Estimates, from a fitted model

For each compound: ML-estimated Debye temperature [kelvin]; ML-estimated enthalpy of formation ΔH_f [eV/atom]; ML-estimated thermal conductivity [W m⁻¹ K⁻¹]; ML-estimated compression modulus [GPa]; ML-estimated indentation hardness [gigapascals]
BMoSi: 720, -0.45, 30, 239, 17.2
ordered Si2.5Sn1.5Y: 320, -0.35, 27, 77, 3.75
TaAg3S4: 160, -0.54, 1.0, 24.2, 1.26
BiCa3GeO5V: 340, -2.44, 1.8, 91, 5.9
Li0.88Nb3O0.96N3.04: 460, -1.50, 19, 232, 14.4
InPd2Sm: 220, -0.81, 22, 96, 3.29
Ba2Na1.7Rb0.3NiSe2O2: 220, -1.84, 1.2, 42.5, 2.94
O3Y: 460, -2.52, 3.8, 130, 5.4